Estimates, from a fitted model

# ML-estimated C44 [GPa]; ML-estimated thermal conductivity [W/(m K)]; ML-estimated melting point [K]; ML-estimated bulk modulus [GPa]
Pt0.7Rh0.3: 107, 70, 1914, 270
hexagonal Mn2.7Ge1.3 (P63/mmc, #194): 42.8, 7.2, 1209, 78
ordered K0.5Cs0.5Cl: 5.3, 1.38, 924, 17
Ta3Sb7: 76, 11.3, 1636, 110
Sr2CaI6: 6.3, 0.73, 904, 17
Rh2Bi0.1Fe0.9Sn: 81, 27.4, 1509, 190
Ag2Ga2HgS5: 21.1, 0.59, 1131, 55
SbF5: 10.1, 2.57, 374, 14
Nb0.2Mo0.8: 96, 120, 2626, 240
cubic IrCu (Fd-3m, #227): 126, 44.5, 1658, 240
Ce(P3Mn)4: 107, 10.6, 1505, 130
Li6Ni2O5: 55, 4.81, 1437, 80
Sr2ReS4: 23.4, 1.29, 1465, 55
Sn(WO4)2: 29.4, 4.47, 1530, 71
Pt0.13Ag0.87: 52, 252, 1303, 130
CoAu3: 55, 42.7, 1190, 160
Mg0.076Ca0.004Zn0.74Fe0.18C2O4: 20.9, 2.84, 848, 49
Zn2MnO4: 75, 3.31, 1551, 170
rhombohedral CaMg(GeO3)2 (R-3, #148): 70, 6.2, 1750, 130
Fe0.98Au0.02: 115, 67, 1697, 160
FeAsIr (Fm-3m): 57, 5.4, 1344, 180
HfTl2: 37.1, 12.3, 1264, 78
LiCdF3: 25.6, 2.58, 1099, 69
Ba2RuS4: 19.5, 0.94, 1432, 48
Cr2K3LiO8: 13.3, 1.76, 989, 29
BaSc4Si4H2O16: 56, 3.02, 1621, 120
Al2BaMn: 25.0, 2.71, 1228, 47
cubic EuAl3 (Pm-3m, #221): 58, 18.5, 1437, 61
Mg3HCCl8: 7.1, 1.35, 554, 18
Yb3Al: 25.4, 3.05, 1026, 28
Ta0.26W0.74: 126, 115, 3355, 280
Fe0.86B0.14: 83, 17.7, 1486, 170